* Y₂MgBeB₁₀O₂₀ [P2₁/c, No. 14]: ML-DFT-r2SCAN (remark: without LO-TO splitting) top optical phonon 1476 cm⁻¹
* BiOBr [Pnma, No. 62]: ML-r2SCAN+rVV10 (remark: without LO-TO splitting) top optical phonon 515 cm⁻¹
* Ag2FeAlSe4 [I-4]: ML-r2SCAN+rVV10 (remark: without LO-TO splitting) top optical phonon 350 cm⁻¹
* K₂Mg₃Ge₂S₈ [C2, No. 5]: ML-r2SCAN+rVV10 (remark: without LO-TO splitting) top optical phonon 434 cm⁻¹
* Na₅Ho₃ZnCl₁₄F₂ [I4₁/a, No. 88]: ML-r2SCAN0 (remark: without LO-TO splitting) top optical phonon 390 cm⁻¹
* Bi3NbO7 [P-1]: ML-DFT-HSE06 (remark: without LO-TO splitting) top optical phonon 835 cm⁻¹
* RbF [Fm-3m, No. 225]: ML-DFT-r2SCAN (remark: without LO-TO splitting) top optical phonon 153 cm⁻¹
* Cu₂HfO₃ [P6₃cm, No. 185]: ML-DFT-r2SCAN (remark: without LO-TO splitting) top optical phonon 767 cm⁻¹
* NiP₂OsO₁₀ [Cc, No. 9]: ML-r2SCAN+rVV10 (remark: without LO-TO splitting) top optical phonon 1174 cm⁻¹
* NaZnNbO₄ [P4₃22, No. 95]: ML-DFT-r2SCAN (remark: without LO-TO splitting) top optical phonon 814 cm⁻¹
* CuPaO3 [C2/m]: ML-DFT-r2SCAN (remark: without LO-TO splitting) top optical phonon 767 cm⁻¹
* Y₃MoS₆ [Cc, No. 9]: ML-r2SCAN+U (remark: without LO-TO splitting) top optical phonon 355 cm⁻¹
* KNaPrNbO₅ [P4/nmm, No. 129]: ML-DFT-r2SCAN (remark: without LO-TO splitting) top optical phonon 824 cm⁻¹
* CdGa₃AsSe₄ [R3m, No. 160]: ML-r2SCAN+rVV10 (remark: without LO-TO splitting) top optical phonon 284 cm⁻¹
* ScCrGaFeP₄O₁₂ [R3, No. 146]: ML-r2SCAN+U (remark: without LO-TO splitting) top optical phonon 1138 cm⁻¹
* Ac₃LaY₂Tl₂O₁₂ [P2₁/c, No. 14]: ML-DFT-r2SCAN (remark: without LO-TO splitting) top optical phonon 602 cm⁻¹